crystal; space group; functional; reflectance R (hν < Eg)
U2SnAs2Se2O17; C2/c; ML-hybrid DFT (HSE06); 0.080